Provenance: each value below was estimated by a machine-learned model emulating the named method, and none was calculated or measured. Some random noise has been added.

The ML-estimated r2SCAN result for the work of separation (relaxed separated slabs minus the joined interface, per unit area, with the impurity on its preferred side) of a film of Tl(0001) on C40-type TaSi2(10-11) with 0.86 ML of B at the interface (remark: not checked against measurements) is 0.9 J/m2.
For the defect-defect binding energy of W substituting for Mo and the N-on-S substitution on neighbouring sites in bulk 2H-MoS2 (remark: all defects neutral), ML-estimated HSE06 yields about 0.65 eV.
Q: What is the ML-estimated r2SCAN+rVV10 separation energy per unit area (after relaxation, impurity kept on the side that minimizes the energy) for K2NiF4-type Sr2TiO4(001) coated with CuZn(110), with 1.2e15 O atoms per square centimetre at the boundary (remark: this method failed a lab check: a work of adhesion's change between two substrates)? A: 0.8 J/m2.
For Sn(100) bonded to Ta-ended ε-Fe2N-type Ta2N(0001) with 13.3 S atoms per square nanometre in between (remark: not checked against measurements), the relaxed work of separation expected from ML-estimated r2SCAN is 0.6 J/m2.
In the ML-estimated r2SCAN description of NiAl(110) on WSi2(001) (molybdenum disilicide structure) with 6.1 atoms of N per square nanometre where the two meet (remark: not checked against measurements), the relaxed separation work (lower of the values for leaving the impurity on the film or on the substrate) is 2.1 J/m².
